Estimated by a model fitted to DFT

β-SiC, Cl at an interstitial site complexed with Cr at an interstitial site by ML-HSE06 => binding energy of the complex (isolated defects minus complex) for Clᵢ¹⁺ + Crᵢ²⁺ → (Clᵢ–Crᵢ)³⁺ -0.03 eV
bixbyite In₂O₃ (space group Ia3̄, No. 206), Ca substituting for In complexed with interstitial O by estimated HSE06 => binding energy of the complex (isolated defects minus complex) for Ca_In⁰ + Oᵢ²⁺ → (Ca_In–Oᵢ)²⁺ 1.25 eV
wurtzite GaN (space group P63mc), As on N's site next to interstitial O by ML-HSE06 (remark: shallow levels aren't counted) => (1+/0) donor level above the valence band 0.98 eV
diamond cubic Si (space group Fd3̄m, No. 227), substitutional Au impurity complexed with Cl at an interstitial site by ML-HSE06 => binding energy of the complex (isolated defects minus complex) for neutral pair from neutral constituents 1.64 eV
monoclinic ZrO₂ (space group P2₁/c, No. 14), Ba substituting for Zr complexed with C substituting for O by ML-predicted HSE06 (remark: shallow levels aren't counted) => (2-/4-) transition level below the conduction band 1 eV
alpha-Al₂O₃, Ge substituting for Al complexed with Cu at an interstitial site by ML-predicted HSE06 => binding energy of the complex (isolated defects minus complex) for Ge_Al¹⁻ + Cuᵢ¹⁺ → (Ge_Al–Cuᵢ)⁰ 1.21 eV
A-type La₂O₃, C substituting for La complexed with Te substituting for O by ML-estimated HSE06 => binding energy of the complex (isolated defects minus complex) for C_La¹⁺ + Te_O²⁺ → (C_La–Te_O)³⁺ 2.2 eV
monoclinic HfO₂ (space group P2₁/c, No. 14), N substituting for O complexed with Sn substituting for Hf by ML-HSE06 (remark: shallow levels aren't counted) => (1-/3-) transition level above the valence band 4.99 eV
tetragonal GeO₂, Al substituting for Ge complexed with Mn substituting for Ge by surrogate HSE06 (remark: shallow levels aren't counted) => (1+/0) donor level above the valence band 0.75 eV
β-Ga2O3 (space group C2/m), As on O's site next to Li on Ga's site by ML-estimated HSE06 (remark: shallow levels aren't counted) => (5+/4+) transition level above the valence band 1.3 eV
zinc-blende GaAs (space group F4̄3m, No. 216), interstitial Te (Teᵢ) diffusion, charge state -2 by ML-estimated r2SCAN => migration barrier 1.05 eV
alpha-quartz SiO2 (space group P3221), C on Si's site next to interstitial Cr by ML-predicted HSE06 => binding energy of the complex (isolated defects minus complex) for C_Si⁰ + Crᵢ⁰ → (C_Si–Crᵢ)⁰ 1.5 eV
ordered Hf₀.₅Zr₀.₅O₂ (space group Pc, No. 7), Mg substituting for Hf complexed with Zn substituting for Hf, an ordered alloy by ML-predicted HSE06 => binding energy of the complex (isolated defects minus complex) for neutral pair from neutral constituents 1.47 eV
HfSiO4 (space group I41/amd), B on Si's site next to Mg on Si's site by ML-estimated HSE06 => binding energy of the complex (isolated defects minus complex) for B_Si⁰ + Mg_Si¹⁺ → (B_Si–Mg_Si)¹⁺ 1.28 eV
cubic ZnSe, Mo substituting for Zn complexed with Mn at an interstitial site by surrogate HSE06 => binding energy of the complex (isolated defects minus complex) for neutral pair from neutral constituents 0.81 eV
cubic Y₂O₃, Ca substituting for Y complexed with Ta substituting for Y by ML-predicted HSE06 => binding energy of the complex (isolated defects minus complex) for Ca_Y¹⁻ + Ta_Y⁰ → (Ca_Y–Ta_Y)¹⁻ 0.15 eV
beta-Si₃N₄ (space group P6₃/m, No. 176), Ag substituting for Si complexed with Cd substituting for Si by ML-predicted HSE06 => binding energy of the complex (isolated defects minus complex) for Ag_Si¹⁻ + Cd_Si²⁻ → (Ag_Si–Cd_Si)³⁻ -0.48 eV